Machine-learning estimates

ML-DFT-HSE06 run on Ba2CeMnO5 in #14 finished: predicted band-gap energy = 2.60 eV
ML-DFT-r2SCAN run on Fe6Ni5Ru5 in Cm (remark: without LO-TO splitting) finished: highest phonon wavenumber at q = 0 (without LO–TO splitting) = 294 cm-1
ML-DFT-r2SCAN run on amorphous molybdenum-nickel-boron (71 at.% Mo, 20 at.% Ni and 9 at.% B) (remark: a learned potential made the glass) finished: formation energy E_f = 0.18 eV atom⁻¹
ML-DFT-r2SCAN run on RaTi2Sb2 in #139 finished: plasma energy = 1.72 eV